Properties predicted by machine learning:

Compound, Method, Interfacial energy [J/m2]
Nb4N5 deposited on Si(100), ML-r2SCAN, 1.6
Au3Cu on InAlAs2(001), ML-r2SCAN, 0.5
CrB deposited on ZnTe(001), ML-r2SCAN, 2.4
Ta2AlC deposited on ZnSe(001), ML-r2SCAN, 0.3
ZrGa deposited on CdS(10-10), ML-r2SCAN, -0.6
TiNi2Ga on AlGaSb2(001), ML-r2SCAN, 0.8
VNi3 deposited on SiGe(110), ML-r2SCAN, 0.3
ScGa3 deposited on CdZnTe2(110), ML-r2SCAN, 0.4
PdSn on InAs(110), ML-r2SCAN, 0.7
ZrRh3 on GaAs(001), ML-r2SCAN, 0.2
Rh2Sb deposited on O-terminated diamond(110), ML-r2SCAN, 2.1
V2C deposited on BAs(110), ML-r2SCAN, 1.7
"YGa6 deposited on Si(110), with segregated Al", ML-r2SCAN, 0.5
TiPt8 deposited on Ge(111), ML-r2SCAN, -0.4
Be2Fe deposited on Cd2SeTe(110), ML-r2SCAN, 1.8
"LaGa2 deposited on Si(100), with segregated Be", ML-r2SCAN, 0.7